# Predictions of a model fitted to DFT for possibly hypothetical materials

amorphous Zr53Mo39Ni8 by ML-DFT (r2SCAN) (remark: a learned potential made the glass; the modulus is about 15% above a fully relaxed glass's) → elastic modulus (E) 86 GPa